Estimated by a model fitted to DFT

BiFeO3 (11-20) covered by MnPt (110) was studied in surrogate r2SCAN+rVV10 (remark: this method failed a lab check: work of separation), where its ideal work of separation equals 2 J/m^2.
Sr2Sn (100) covered by ZnO (11-20) was studied in surrogate r2SCAN+rVV10, where its ideal work of separation equals 1.6 J/m^2.
Within surrogate r2SCAN+rVV10, Co2FeAl (110) covered by YPd3 (110) is found to have an ideal work of separation of 3.8 J/m^2.
CaF2 (110) covered by AgAlS2 (101) was studied in surrogate r2SCAN+rVV10, where its ideal work of separation equals 0.7 J/m^2.
Within surrogate r2SCAN+rVV10, NdOBr (001) covered by PaIr3 (100) (remark: this method failed a lab check: work of separation) is found to have an ideal work of separation of 0.8 J/m^2.
SrCO3 (101) covered by VRh3 (100) was studied in surrogate r2SCAN+rVV10 (remark: this method failed a lab check: work of separation), where its ideal work of separation equals 1 J/m^2.
Within surrogate r2SCAN+rVV10, Y2C3 (110) covered by In (110) is found to have an ideal work of separation of 1.8 J/m^2.
Within surrogate r2SCAN+rVV10, Ti2GaN (0001) covered by Rh (100) is found to have an ideal work of separation of 6.7 J/m^2.
V3Sb (100) covered by ZrTe2 (0001) was studied in surrogate r2SCAN+rVV10, where its ideal work of separation equals 1.5 J/m^2.
Pm-3m BaSnO3(100) on Fm-3m ThO2(111) was studied in surrogate r2SCAN+rVV10, where its ideal work of separation equals 1.1 J/m^2.
HoTe (100) covered by Cr3C2 (001) was studied in surrogate r2SCAN+rVV10, where its ideal work of separation equals 2.3 J/m^2.
a Ru (0001)/LiYF4 (112) (scheelite type) stack was studied in surrogate r2SCAN+rVV10 (remark: this method failed a lab check: a work of adhesion's change between two substrates), where its ideal work of separation equals 0.6 J/m^2.
Within surrogate r2SCAN+rVV10, P4/nmm TmOI(001) on Cmce BaSiN2(010) is found to have an ideal work of separation of 0.4 J/m^2.
Fd-3m ScNi2(111) on F-43m AlSb(111)B was studied in surrogate r2SCAN+rVV10 (remark: this method failed a lab check: work of separation), where its ideal work of separation equals 2.7 J/m^2.
V3Sn (100) covered by NiB (110) was studied in surrogate r2SCAN+rVV10, where its ideal work of separation equals 4.3 J/m^2.
Within surrogate r2SCAN+rVV10, SrP (10-10) covered by PbI2 (0001) is found to have an ideal work of separation of 0.6 J/m^2.
Within surrogate r2SCAN+rVV10, I-43d Y2C3(110) on Fm-3m Ir(110) is found to have an ideal work of separation of 3.8 J/m^2.
Pd3S (111) covered by LaTe (100) was studied in surrogate r2SCAN+rVV10, where its ideal work of separation equals 2.4 J/m^2.
Co2MnGa (111) covered by Ti2N (111) was studied in surrogate r2SCAN+rVV10, where its ideal work of separation equals 4.4 J/m^2.
Within surrogate r2SCAN+rVV10, I-42d CdGeAs2(100) on P-4m2 AlInP2(100) [zincblende (110)] is found to have an ideal work of separation of 0.9 J/m^2.
trigonal Si3N4 (10-10) covered by perovskite CaSnO3 (001) was studied in surrogate r2SCAN+rVV10, where its ideal work of separation equals 3 J/m^2.
Ta5Ge3 (101) covered by BaAg5 (0001) was studied in surrogate r2SCAN+rVV10, where its ideal work of separation equals 2.2 J/m^2.
Fm-3m NaBr(100) on I-43m Li3NbO4(100) was studied in surrogate r2SCAN+rVV10, where its ideal work of separation equals 0.3 J/m^2.
P63/mmc Ti2GaN(0001) on Pnma SrCO3(101) was studied in surrogate r2SCAN+rVV10 (remark: this method failed a lab check: work of separation), where its ideal work of separation equals 1.2 J/m^2.
a Li (110)/YSi (111) (CrB type) stack was studied in surrogate r2SCAN+rVV10 (remark: this method has passed no lab check, and failed one on pairs that react), where its ideal work of separation equals 1.4 J/m^2.
Within surrogate r2SCAN+rVV10, tetragonal HfO2 (101) covered by YAg (110) (remark: this method failed a lab check: work of separation) is found to have an ideal work of separation of 1.6 J/m^2.
Within surrogate r2SCAN+rVV10, a La (111)/Ta-terminated TaN (10−11) (tungsten carbide structure) stack (remark: this method has passed no lab check, and failed one on pairs that react) is found to have an ideal work of separation of 2.9 J/m^2.
Within surrogate r2SCAN+rVV10, CuAu3 (100) covered by HfIr3 (110) is found to have an ideal work of separation of 4 J/m^2.
MoSi2 (110) covered by CuAu3 (100) was studied in surrogate r2SCAN+rVV10, where its ideal work of separation equals 3.1 J/m^2.
Within surrogate r2SCAN+rVV10, F-43m BAs(111)A on R-3 CrI3(0001) is found to have an ideal work of separation of 0.4 J/m^2.
V2MoO8 (010) covered by CaGa2As2 (10-14) was studied in surrogate r2SCAN+rVV10, where its ideal work of separation equals 1.6 J/m^2.
ZnGeP2 (100) covered by Os (0001) was studied in surrogate r2SCAN+rVV10 (remark: this method failed a lab check: work of separation), where its ideal work of separation equals 2.8 J/m^2.